* amorphous Ge42Ga23Te35: ML-r²SCAN with HSE06's shift (remark: a learned potential made the glass; this method failed a lab check) predicted Tauc-plot optical bandgap 0.6 eV
* amorphous Al–Hf–B–O (30.8 at.% Al, 5.1 at.% Hf, 3.1 at.% B and 61 at.% O): ML-r²SCAN with HSE06's shift (remark: a learned potential made the glass; this method failed a lab check) predicted Tauc-plot optical bandgap 6.0 eV
* amorphous GeSiTeS (atomic ratio Ge:Si:Te:S = 19:20:45:16): ML-r²SCAN with HSE06's shift (remark: a learned potential made the glass; this method failed a lab check) predicted Tauc-plot optical bandgap 0.9 eV
* amorphous Ga25Ag24Se51: ML-r²SCAN with HSE06's shift (remark: a learned potential made the glass; this method failed a lab check) predicted Tauc-plot optical bandgap 1.3 eV
* amorphous GaSbTeSe (atomic ratio Ga:Sb:Te:Se = 20:14:61:5): ML-r²SCAN with HSE06's shift (remark: a learned potential made the glass; this method failed a lab check) predicted Tauc-plot optical bandgap 0.8 eV
* amorphous Al50Si26Sc24 oxide: ML-r²SCAN with HSE06's shift (remark: a learned potential made the glass; this method failed a lab check) predicted Tauc-plot optical bandgap 6.0 eV
* amorphous Ge–La–O–N (24.6 at.% Ge, 14.4 at.% La, 41.5 at.% O and 19.5 at.% N): ML-r²SCAN with HSE06's shift (remark: a learned potential made the glass; this method failed a lab check) predicted Tauc-plot optical bandgap 3.7 eV
* amorphous K–Si–Na–O (20.5 at.% K, 20 at.% Si, 6.1 at.% Na and 53.4 at.% O): ML-r²SCAN with HSE06's shift (remark: a learned potential made the glass; this method failed a lab check) predicted Tauc-plot optical bandgap 5.1 eV
* amorphous As17Ge21Te26Se36: ML-r²SCAN with HSE06's shift (remark: a learned potential made the glass; this method failed a lab check) predicted Tauc-plot optical bandgap 1.0 eV
* amorphous Ta–La–Si–O (17.6 at.% Ta, 13 at.% La, 2 at.% Si and 67.4 at.% O): ML-r²SCAN with HSE06's shift (remark: a learned potential made the glass; this method failed a lab check) predicted Tauc-plot optical bandgap 5.0 eV
* amorphous Al–Hf–Si–O (22.2 at.% Al, 12.2 at.% Hf, 2.6 at.% Si and 63 at.% O): ML-r²SCAN with HSE06's shift (remark: a learned potential made the glass; this method failed a lab check) predicted Tauc-plot optical bandgap 5.9 eV
* amorphous Ti–La–Zr–O (30.1 at.% Ti, 2.7 at.% La, 1 at.% Zr and 66.2 at.% O): ML-r²SCAN with HSE06's shift (remark: a learned potential made the glass; this method failed a lab check) predicted Tauc-plot optical bandgap 4.1 eV